Machine-learning estimates, not calculations

estimated r2SCAN+rVV10 predicts that FeCo(110) on top of LaRu2(110) has an interfacial work of separation of 3.8 J m⁻².
estimated r2SCAN+rVV10 gives TaRu(110) on top of hafnium(0001) an interfacial work of separation of 4.7 J m⁻².
estimated r2SCAN+rVV10 predicts that ScNi2(111) on top of aluminum arsenide (111)B (remark: this method failed a lab check: work of separation) has an interfacial work of separation of 2.7 J m⁻².
estimated r2SCAN+rVV10 gives lithium niobite (0001) on top of bismuth niobate (010) an interfacial work of separation of 1.6 J m⁻².